NiSb(10-10)/InVO4(011) contact by ML-r2SCAN+rVV10 with HSE06 band edges (remark: this method failed a lab check) → E_c − E_F at the interface 1.33 eV